Estimated by a model fitted to DFT

According to surrogate r2SCAN+rVV10, the c-BN(100)/tetragonal HfO2(100) interface has a work of separation of 3.8 J/m². According to surrogate r2SCAN+rVV10, the cubic ErAuSn(110)/trigonal SiO2(10-11) interface has a work of separation of 2.7 J/m². According to surrogate r2SCAN+rVV10, Ag(111) on BN(110) (zinc blende structure) (remark: this method failed its lab check) has a work of separation of 0.9 J/m². According to surrogate r2SCAN+rVV10, Fm-3m Ca(111) on I-42d MgSiAs2(110) (remark: this method failed a lab check: work of separation) has a work of separation of 1.8 J/m². At the surrogate r2SCAN+rVV10 level, the tetragonal Hf5Te4(110)/hexagonal AuSn(0001) interface shows a work of separation of 1.4 J/m². At the surrogate r2SCAN+rVV10 level, the α-Pa(110)/tetragonal BiOI(001) interface (remark: this method failed a lab check: work of separation) shows a work of separation of 0.9 J/m². At the surrogate r2SCAN+rVV10 level, the hexagonal Ti2InN(0001)/cubic MgPd(110) interface shows a work of separation of 3.4 J/m². According to surrogate r2SCAN+rVV10, the corundum-type Mg4Nb2O9(0001)/trigonal BaMg2P2(0001) interface has a work of separation of 1.2 J/m². According to surrogate r2SCAN+rVV10, the Al(111)–Ti2N(101) (anti-rutile type) interface (remark: this method has passed no lab check, and failed one on pairs that react) has a work of separation of 2.7 J/m². According to surrogate r2SCAN+rVV10, P63/mmc NiAs(10-11) on P6/mmm TiB2(0001) has a work of separation of 4.8 J/m². According to surrogate r2SCAN+rVV10, the B2 TiRe(100)/cubic GaP(110) interface (remark: this method failed a lab check: work of separation) has a work of separation of 3.4 J/m². At the surrogate r2SCAN+rVV10 level, the rhombohedral RbHoSe2(0001)/rock-salt MgO(100) interface shows a work of separation of 0.2 J/m². According to surrogate r2SCAN+rVV10, the trigonal ZrTe2(0001)/rhombohedral TlBiS2(0001) interface (remark: this method failed a lab check: work of separation) has a work of separation of 0.3 J/m². At the surrogate r2SCAN+rVV10 level, the cubic LaPt2(111)/tetragonal TaO2(100) interface shows a work of separation of 2.5 J/m². According to surrogate r2SCAN+rVV10, R-3m Sr2NI(0001) on I4/mmm SnF4(001) has a work of separation of 0.2 J/m². At the surrogate r2SCAN+rVV10 level, the hexagonal Pd2Si(10-10)/monoclinic TaSe3(001) interface shows a work of separation of 1.1 J/m². At the surrogate r2SCAN+rVV10 level, the hexagonal TaB2(10-11)/antiperovskite K3AuO(100) interface (remark: this method failed a lab check: work of separation) shows a work of separation of 0.8 J/m². According to surrogate r2SCAN+rVV10, Pm-3m CoGa(110) on Pm-3m TiRu(111) has a work of separation of 3.8 J/m². At the surrogate r2SCAN+rVV10 level, the cubic NiAl(110)/tetragonal Mn2Au(001) interface shows a work of separation of 2.8 J/m². At the surrogate r2SCAN+rVV10 level, the Co(0001)–RhSi(001) (FeSi type) interface (remark: this method has passed no lab check, and failed one on pairs that react) shows a work of separation of 3.4 J/m². According to surrogate r2SCAN+rVV10, the pyrite-type PdSb2(110)/cubic SiGe(110) interface (remark: this method failed a lab check: work of separation) has a work of separation of 1.9 J/m². At the surrogate r2SCAN+rVV10 level, the orthorhombic Cu2SnTe3(121)/rhombohedral GeTe(11-20) interface (remark: this method failed a lab check: work of separation) shows a work of separation of 0.5 J/m². According to surrogate r2SCAN+rVV10, the hexagonal Zr5Si3(0001)/Heusler Co2FeGa(111) interface has a work of separation of 4.2 J/m². According to surrogate r2SCAN+rVV10, Fm-3m Ag(100) on F-43m GaN(100) (remark: this method failed a lab check: work of separation) has a work of separation of 2.2 J/m².